Machine-learning estimates, not calculations

compound  method  remark  result
Li(110)/Sn-terminated SrSnO₃(010) (orthorhombic perovskite type) interface  surrogate r2SCAN+rVV10  this method failed a lab check: a work of adhesion's change between two substrates  work of interfacial separation per unit area 3.1 J m-2
Pm-3m CoGa(110) on R3m MoS2(0001)  surrogate r2SCAN+rVV10  this method failed a lab check: work of separation  interface separation energy 0.7 J m-2
Im-3m Fe(100) on Fm-3m Ag(111)  surrogate r2SCAN+rVV10  -  interface separation energy 2.4 J m-2
P6/mmm FeSn(10-10) on Pm-3m AuZn(111)  surrogate r2SCAN+rVV10  -  interface separation energy 2 J m-2